Surrogate-model predictions for known or invented materials:

formula & space group & case & functional & remark & result \\
\hline
Li5SbS & P4/mmm & (101) surface & ML-r²SCAN+rVV10 & - & VBM depth below vacuum 3.09 eV \\
Sb$_{3}$Al on top of amorphous SiO$_{2}$ & - & - & ML-r2SCAN & a learned potential made the glass & work of separation W$_{sep}$ without relaxation 0.28 J m⁻² \\
W(110) on LiNbO3(11−20) (lithium niobate structure) & - & - & ML-r²SCAN+rVV10 with HSE06 band edges & - & E$_{c}$ − E$_{F}$ at the interface 0.92 eV \\
film of fcc Co(100) on zircon-type HfSiO$_{4}$(100) & - & - & ML-r²SCAN+rVV10 with HSE06 band edges & this method failed a lab check & E$_{c}$ − E$_{F}$ at the interface 2.56 eV \\
(010)-oriented monoclinic Al1 Na1 Ni3 O5 surface & Cm & - & ML-r²SCAN+U & - & VBM depth below vacuum 4.72 eV \\
non-crystalline Zr$_{0.75}$Sc$_{0.14}$Hf$_{0.11}$O$_{0.445}$N$_{0.99}$ & - & - & ML-r²SCAN+rVV10 & a learned potential made the glass & formation energy per atom (E$_{form}$) -2.31 eV/atom \\
ZrN on GaN(000$\bar{1}$) & - & - & ML-r2SCAN & - & interface energy 0.64 J m⁻² \\
orthorhombic Sb3 Ti2 Zr1 & Pmc2$_{1}$ & - & ML-r2SCAN & - & ΔH$_{f}$ -0.63 eV/atom \\